In place of calculations or measurements, all entries below give a machine-learned model's estimate of what the named method would yield. Some random noise has been added.

The ML-predicted r2SCAN number for the relaxed work of separation (cost per unit area of detaching the film, with the impurity on the more favourable face) of the Ru(0001)/molybdite-type MoO3(100) boundary decorated with S at 1/3 monolayer coverage (remark: not checked against measurements) is 0.2 J/m2.
In the case of the vacancy-centred PV cluster in Ge (Fd-3m) after capturing an extra Hf atom between lattice sites, the neutral-interstitial binding energy from ML-predicted HSE06 is 3.4 eV.
If you need the segregation energy per atom (most stable interface position minus a position inside the semiconductor) for B on a host lattice site sitting between the NiSi2 (fluorite type) film and the SiGe(110) surface (remark: an idealized interface), ML-predicted r2SCAN gives -0.6 eV.
Checked the ML-predicted r2SCAN interfacial work of separation (both surfaces relaxed, impurity retained by the one that binds it more strongly) for the interface between Au(111) and ReO3(110) (rhenium trioxide structure) containing 1.0e15 H atoms per square centimetre (remark: not checked against measurements) and got 0.1 J/m2.
For reference, the ML-predicted HSE06 binding energy of the added interstitial for a single Li interstitial held at the Al3V complex in Ge (Fd-3m) (remark: all defects neutral) is about 1.3 eV.
For the segregation energy (negative when the best interface site is more stable than a site inside the semiconductor) of a substitutional Sn atom at an interface site in the amorphous Ta0.6Si0.4O2.3/Si(001) stack (remark: an idealized interface; a learned potential made the glass), ML-predicted r2SCAN yields 0.13 eV.
ML-predicted r2SCAN predicts the dopant segregation energy for Ga substituting for Si at the buried interface of amorphous HfSiO4-covered Si(001) (remark: an idealized interface; a learned potential made the glass) to be -0.12 eV.
The relaxed work of adhesion that ML-predicted r2SCAN+rVV10 assigns to In(101) in contact with Al-ended 211 MAX-type Ti2AlN(0001) across an interface containing B impurities at 2.9e14 cm⁻² (remark: this method has passed no lab check, and failed one on pairs that react) is 1.4 J/m2.
Entry for Si-ended A15-type V3Si(111) coated with Ag(001), with 1.2e15 atoms/cm² of O at the boundary (remark: this method has passed no lab check, and failed one on pairs that react): ML-predicted r2SCAN+rVV10 interfacial work of separation = 1.0 J/m2.
Turning to bixbyite-type In2O3(110) coated with Sc(0001), with C at 0.53 monolayer coverage at the boundary (remark: not checked against measurements), the ML-predicted r2SCAN film-substrate work of separation (including relaxation, with the impurity remaining on the surface where it is more stable) amounts to 5.33 J/m2.
If ML-predicted HSE06 is used for SiGe (F-43m) containing a single Ge vacancy and Pd at a site normally held by Ge as nearest neighbours, the resulting binding energy (neutral pair relative to its separate neutral parts, positive if bound) is 2.1 eV.
ML-predicted HSE06 predicts the defect-defect binding energy for GaN containing the Mn-on-Ga substitution and Co occupying one Ga site as nearest neighbours (remark: all defects neutral) to be 1.2 eV.
